Crystal; Space group; Theory; Conduction spin splitting [meV]
orthorhombic Ba5VN5; Pbcm; ML-r²SCAN + SOC; 0
tetragonal Mg2OSe; P4/mmm; ML-r²SCAN + SOC; 0
hexagonal NaGa3(SeO3)2F6; P6_3mc; ML-r²SCAN + SOC; 6
ScInO3; R3c; ML-r²SCAN + SOC; 0
trigonal CaTiTeO6; P312; ML-r²SCAN + SOC; 0
orthorhombic SrLa2Ta2Te2O13; Ima2; ML-r²SCAN + SOC; 7
GaAsTe2; Pnma; ML-r²SCAN + SOC; 0
NaLi2SbS4; I-42m; ML-r²SCAN + SOC; 0
johachidolite (CaAlB3O7); -; ML-r²SCAN + SOC; 0
O12H14Br2N2Zn; C2/c; ML-r²SCAN + SOC; 0
Hg3SnO2F6; P-3m1; ML-r²SCAN + SOC; 0
monoclinic Pr4B4O11F2; C2/c; ML-r²SCAN + SOC; 0
orthorhombic RbP4N7; Pnma; ML-r²SCAN + SOC; 0
Cs2HfS3; Cmcm; ML-r²SCAN + SOC; 0
monoclinic MnHI2; C2/m; ML-r²SCAN + SOC; 0
orthorhombic BaAl4Te7; Pmn2_1; ML-r²SCAN + SOC; 2
rhombohedral Na2PbBaCl6; R3; ML-r²SCAN + SOC; 81
cubic Sr4GeAs4; P-43n; ML-r²SCAN + SOC; 0
monoclinic Na2MgU3I2Cl5; C2; ML-r²SCAN + SOC; 9
SrCa3Ge2; Pmc21; ML-r²SCAN + SOC; 0
orthorhombic Cs2Mg2Al2PdF14; Imma; ML-r²SCAN + SOC; 0
NaRb2LiCl4; P2/m; ML-r²SCAN + SOC; 0
orthorhombic K3Mg(CeO3)(VO4); Pmmn; ML-r²SCAN + SOC; 0
trigonal NaLu(SeO4)2; P-3; ML-r²SCAN + SOC; 0
CrSiO3F; P-62c; ML-r²SCAN + SOC; 0
tetragonal Mg5SeS4; I4/mmm; ML-r²SCAN + SOC; 0
orthorhombic Tl2Ga3S11N2; Pnnm; ML-r²SCAN + SOC; 0
tetragonal La7YMo4O24; I4/m; ML-r²SCAN + SOC; 0
orthorhombic La2YCuTe5; Pnma; ML-r²SCAN + SOC; 0
tetragonal CsK2PdF5; P4/mbm; ML-r²SCAN + SOC; 0
monoclinic InSc3N4; P2/c; ML-r²SCAN + SOC; 0
monoclinic LuTaO4; C2/m; ML-r²SCAN + SOC; 0